Estimates for ideal, clean interfaces

estimated r2SCAN+rVV10 predicts that the Hf2N2S (0001)/LiI (100) interface has a work of separation of 0.32 J/m². estimated r2SCAN+rVV10 gives the Er (0001)/BiI3 (0001) interface (remark: this method failed a lab check: work of separation) a work of separation of 1.73 J/m².